ML estimates for possibly hypothetical materials (not simulated directly).

When the monoclinic Na₄B₂O₅(001) surface in C2/c, no. 15 is calculated with ML-r²SCAN, the offset of occupied surface levels above the VB edge is 0.170 eV.
When the (10-2) surface of Na4Ta2O9 in P21/c is calculated with ML-r²SCAN, the offset of occupied surface levels above the VB edge is 0.318 eV.
We ran ML-r2SCAN+U on the monoclinic CaMo₂O₂(P₂O₇)₂(102̄) surface in P2₁/c, no. 14 and found that its offset of occupied surface levels above the VB edge is 0.386 eV.
When the monoclinic Ba₂LaRuO₆(102) surface in Pc, no. 7 is calculated with ML-r²SCAN, the offset of occupied surface levels above the VB edge is 0.295 eV.
When the (101̄0) face of hexagonal Tb₃WO₆(GaO₃) in P6₃, no. 173 is calculated with ML-r²SCAN, the offset of occupied surface levels above the VB edge is 0.543 eV.
When the monoclinic NaCu₂(SO₄)₂(OH)₂(001) surface in C2/m, no. 12 is calculated with ML-r²SCAN, the offset of occupied surface levels above the VB edge is 0.147 eV.
When the (311) surface of Rb2LiPS4 in Fddd is calculated with ML-r²SCAN, the offset of occupied surface levels above the VB edge is 0.391 eV.
When the (011) face of monoclinic hafnium carbonate (Hf(CO₃)₂) in P2₁/c, no. 14 is calculated with ML-r²SCAN, the offset of occupied surface levels above the VB edge is 2.09 eV.
When the (13-1) surface of TlGaAl2O6 in C2/c is calculated with ML-r²SCAN, the offset of occupied surface levels above the VB edge is 0.434 eV.
We ran ML-r²SCAN on the orthorhombic Mg₃HgSe₄(010) surface in Pmn2₁, no. 31 and found that its offset of occupied surface levels above the VB edge is 0.169 eV.
We ran ML-r²SCAN on the (02-21) surface of RbIrF6 in R-3 and found that its offset of occupied surface levels above the VB edge is 0.193 eV.
When the triclinic Ca₂Cu₂TeF₁₄(110) surface in P1, no. 1 is calculated with ML-r²SCAN, the offset of occupied surface levels above the VB edge is 0.218 eV.
We ran ML-r²SCAN on the monoclinic LaAg₃P₂Se₈(010) surface in C2/c, no. 15 and found that its offset of occupied surface levels above the VB edge is 0.186 eV.
When the (10-12) surface of AgGaS2 in P-3m1 is calculated with ML-r²SCAN, the offset of occupied surface levels above the VB edge is 0.210 eV.
When the orthorhombic Ba₂HoInO₅(010) surface in Cmc2₁, no. 36 is calculated with ML-r2SCAN+rVV10, the offset of occupied surface levels above the VB edge is 0.56 eV.
We ran ML-r²SCAN on the cuspidine-type La₄Ga₂O₉(201̄) surface and found that its offset of occupied surface levels above the VB edge is 0.535 eV.